Estimates for ideal, clean interfaces

With ML-r²SCAN+rVV10, we obtain for Fm-3m Al(110) on Pm-3m PrCd(111) an ideal work of separation (W_sep) of 2.08 J m⁻². With ML-r²SCAN+rVV10, we obtain for a cubic LaZn(110)/L12 VRh3(100) junction an ideal work of separation (W_sep) of 3.8 J m⁻². Calculations on Pm-3m KMgF3(100) on I-42d CaGeN2(001) with ML-r²SCAN+rVV10 yield an ideal work of separation (W_sep) of 1.27 J m⁻². With ML-r²SCAN+rVV10, we obtain for Li(110) on YF3(111) (β-YF3 structure) (remark: this method failed a lab check: a work of adhesion's change between two substrates) a separation work of 1.04 J m⁻².